Predictions of a model fitted to DFT for materials that may not exist

We ran ML-r2SCAN meta-GGA on cubic Hf2TcGa (Fm-3m) and found that its K0 is 165 GPa. When monoclinic Gd3Si2Se8Cl (C2/c) is calculated with ML-r2SCAN meta-GGA, the effective mass of holes is 1.61 mₑ. We ran ML-r2SCAN+rVV10 on glassy (Al2O3)0.224(SiO2)0.408(TiO2)0.276(B2O3)0.092 (remark: a learned potential made the glass) and found that its mass density (ρ) is 2.73 g/cc. When the (100) facet of monoclinic Cu2CdThN2S2 (C2) is calculated with ML-r2SCAN+rVV10, the specific surface energy is 0.80 J/m2. We ran ML-r2SCAN meta-GGA on the Ta3Mg/a-Al2O3 interface (remark: a learned potential made the glass) and found that its work of adhesion Wad for rigid separation is 2.03 J/m2. When the GaSe monolayer/Ru(10-10) interface is calculated with ML-r2SCAN+rVV10 with HSE06 band edges (remark: this method failed a lab check), the Schottky barrier Φn is 0.97 eV. We ran ML-HSE06 hybrid DFT on amorphous Al50Si38La12 oxynitride with 6% N (remark: a learned potential made the glass) and found that its estimated Eg including tail states is 4.91 eV. We ran ML-r2SCAN+rVV10 on amorphous Si81Mn19 oxynitride with 36% N (remark: a learned potential made the glass) and found that its mass density (ρ) is 3.03 g/cc. We ran ML-r2SCAN meta-GGA on the (10-11) surface of Zr4SiC3 (P63/mmc) and found that its WF is 3.50 eV. When the (10-1) surface of Ti6C5N (C2/m) is calculated with ML-r2SCAN meta-GGA, the WF is 4.07 eV. When SrZr0.25Sn0.75O3/Ba0.5Pb0.5TiO3 on BiScO3(001) is calculated with an ML model of a dielectric-dependent hybrid+SOC (remark: this method failed a lab check), the CBM of Ba0.5Pb0.5TiO3 relative to SrZr0.25Sn0.75O3 is -1.46 eV. When the (10-1) facet of monoclinic BiO(NO3) (P2_1/c) is calculated with ML-r2SCAN+rVV10, the E_vac − E_VBM is 7.59 eV. When amorphous Ti0.7Hf0.3O2 on InGaAs2 is calculated with ML-r2SCAN with hybrid band edges (remark: a learned potential made the glass; this method failed a lab check), the conduction band offset (CBO, Ti0.7Hf0.3O2 relative to InGaAs2) is 1.66 eV. We ran ML-r2SCAN meta-GGA on CdP2 (P21/c) (at 300 K) and found that its kL (no isotope scattering) is 7.4 W m⁻¹ K⁻¹. We ran ML-HSE06 on a learned potential's paths on vacancy-mediated Ca self-diffusion in triclinic CaZrGeO5 (P-1) (ion charge: 2, path: the easiest) and found that its Em is 2.15 eV. When glassy (La2O3)0.538(TiO2)0.462 is calculated with ML-r2SCAN with HSE06's shift (remark: a learned potential made the glass; this method failed a lab check), the estimated Tauc gap is 4.69 eV.